amorphous silicon calcium zinc oxide (Ca/(Si+Ca+Zn) = 0.34, Zn/(Si+Ca+Zn) = 0.07) was studied in ML-r2SCAN+rVV10 (remark: a learned potential made the glass), where its ΔEf equals -3.06 eV per atom.
Mg₄CdZnNiO₇ (11-20) (R3m, #160) was studied in ML-r2SCAN+U, where its surface energy γ equals 1.34 J m-2.
Within ML-r2SCAN+rVV10 with HSE06 band edges, the hafnium oxide (001) [Pbca]/aluminum antimonide (110) heterojunction is found to have a valence band lineup (HfO₂ measured from AlSb) of -4.23 eV.
Within ML-r2SCAN meta-GGA, MgGeF₆ (Fm-3m, #225) (remark: without LO-TO splitting) is found to have a maximum zone-center phonon frequency (no LO-TO splitting) of 679 1/cm.
Within ML-r2SCAN+rVV10 with HSE06 band edges, the tungsten diselenide (0001)/magnesium antimonate (101) heterojunction is found to have a valence band lineup (WSe₂ measured from MgSb₂O₆) of 2.86 eV.
Ba₂NiCrO₆ (P-1, #2) was studied in ML-r2SCAN+U, where its mean linear CTE at 300 K equals 14.1 ppm/°C.
monolayer MoSi2N4 on Al(110) was studied in ML-r2SCAN+rVV10, where its work per unit area to rigidly separate the interface equals 0.28 J m-2.
NH₄BF₄ (Pnma, #62) was studied in ML-r2SCAN+rVV10, where its hole effective mass mh* equals 15.7 m0.
Within ML-r2SCAN+rVV10 with HSE06 band edges, molybdenum (110)/BaO-terminated barium zirconate (001) is found to have a ΦBn of 1.01 eV.
Within ML-r2SCAN on a learned potential's paths, Sc vacancy (Vac_Sc) diffusion in Sc₅Ag₃ (P6₃/mcm, #193) (path: the easiest) is found to have an E_mig of 0.62 eV.
a-S-Te-Ge (15 at.% Te and 8 at.% Ge, balance S) was studied in ML-r2SCAN meta-GGA (remark: a learned potential made the glass), where its static dielectric constant equals 8.2.
Within ML-r2SCAN+rVV10, HfSn₃C₂ (010) (Amm2, #38) is found to have a workfunction of 4.27 eV.
Within ML-r2SCAN+rVV10, W₄O₉ (Amm2, #38) is found to have a ΔHf of -2.15 eV per atom.
Within ML-r2SCAN+rVV10 with HSE06 band edges, the lanthanum tantalate (100)/neodymium gallate (100) heterojunction (remark: 4f levels left out) is found to have a valence band lineup (LaTaO₄ measured from NdGaO₃) of 0.13 eV.
the samarium/gallium phosphide (100) interface was studied in ML-r2SCAN meta-GGA, where its interfacial energy γ equals -3.17 J m-2.
Within ML-r2SCAN meta-GGA, Pd3B on GaN(000-1) is found to have an interfacial energy γ of 1.33 J m-2.
Within an ML model of a learned potential, a-SiMgON (33.9 at.% Si, 2.5 at.% Mg, 50.2 at.% O and 13.4 at.% N) is found to have a mass per unit volume of 2.46 g/cm³.
Within ML-r2SCAN with hybrid band edges, a-Sr₀.₈Sm₀.₂O₁.₁/gallium nitride (remark: a learned potential made the glass; this method failed a lab check; 4f levels left out) is found to have a conduction band offset (Sr₀.₈Sm₀.₂O₁.₁ relative to GaN) of 1.09 eV.
Within ML-r2SCAN+rVV10, a neutral Sc vacancy in PtSc2S4 (Pnna) (Sc-rich) is found to have a defect formation energy of 7.54 eV.
The (110) surface of HfO2 (Pbcn) (from the bulk band edges) was studied in ML-HSE06 hybrid DFT, where its ionization potential (IP) equals 7.45 eV.
Y8Zr4Ge3 (C2/m) was studied in ML-r2SCAN meta-GGA, where its free-carrier plasma frequency equals 1.60 eV.
The (11-24) surface of HfNbCuC (P63mc) was studied in ML-r2SCAN meta-GGA, where its workfunction equals 3.73 eV.
amorphous Co-Y-P alloy (22 at.% Y and 15 at.% P, balance Co) was studied in ML-r2SCAN meta-GGA (remark: a learned potential made the glass), where its density (d) equals 6.75 g/cm³.
Within ML-r2SCAN with hybrid band edges, a-PYO₄/4H-SiC (remark: a learned potential made the glass; this method failed a lab check) is found to have a conduction band offset (PYO₄ relative to 4H-SiC) of 2.56 eV.